A fitted model's guesses for known or invented materials (not first-principles results).

- ZrCu₅ on InAlAs₂(001): ML-r2SCAN with HSE06 band edges (remark: this method failed a lab check) Φ_Bn 0.43 eV
- PtCu [P-6m2]: ML-r²SCAN plasma energy 7.16 eV
- CaDy2O4 [Fd-3m], Ca vacancy: an ML model of the study of a defect (r2SCAN, against HSE06's band edges, with one trapped carrier's self-interaction removed) (remark: further charges may be stable) energy of formation of the defect with the Fermi energy at the gap centre, in the growth limit that favours it 1.77 eV
- KCdGeO₃F [Pmc2₁]: ML-r2SCAN and HSE06 static dielectric constant 7.7
- Co₃Fe [I4/mmm], (103) surface: ML-r²SCAN work function 4.51 eV
- BiAgFr₂F₆ [Fm3̄m]: ML-r²SCAN (remark: without LO-TO splitting) highest-frequency Γ mode without LO–TO splitting 423 cm⁻¹
- amorphous W₀.₀₆Ge₀.₁₄Si₀.₃Se₀.₅: an ML model of a learned potential ρ 3.72 g cm⁻³
- Y8CoCu2 [C2/m]: ML-r²SCAN shear modulus G 24.6 GPa
- Au₄Mg₄Sr₃ [Immm]: ML-r²SCAN estimated band gap 0.00 eV
- Ca(001) on ZrC(110) (rock salt structure): ML-r2SCAN+rVV10 (remark: this method failed a lab check) work of interfacial separation per unit area 2.53 J/m^2
- Ir₃In [R3̄m], (112̄6) surface: ML-r²SCAN γ_surf 1.79 J/m^2
- Sc₅Si₃ on α-Ga₂O₃(112̄0): ML-r2SCAN with HSE06 band edges (remark: this method failed a lab check) Φ_Bn 0.27 eV